# Output of a DFT surrogate for known or invented materials (not simulated directly)

Y₉Te₈Au₄ [R3] by ML-r2SCAN+rVV10 => estimated band gap 0.0 eV
La₂Sb/ZnO (0001) interface by ML-r²SCAN => interfacial energy per unit area (γ_int) -4.5 J/m²
a-Fe-B-Se-Mg (23 at.% B, 19 at.% Se and 5 at.% Mg, balance Fe) by ML-r²SCAN (remark: a learned potential made the glass) => dens. 6.1 g/cm3
In₀.₀₆₂₅Al₀.₉₃₇₅As₀.₆₈₇₅P₀.₃₁₂₅/Al₀.₃₇₅Ga₀.₆₂₅As₀.₈₁₂₅Sb₀.₁₈₇₅ heterojunction (substrate: Ge(110)) by ML-HSE06+SOC (remark: this method failed a lab check) => valence band offset Ev(In₀.₀₆₂₅Al₀.₉₃₇₅As₀.₆₈₇₅P₀.₃₁₂₅) − Ev(Al₀.₃₇₅Ga₀.₆₂₅As₀.₈₁₂₅Sb₀.₁₈₇₅) -0.8 eV